Output of a DFT surrogate for known or invented materials (not first-principles results)

## C1 Hg2 O5 Sr1 (Pnma)
ML-HSE06 results
estimated band gap: 2.67 eV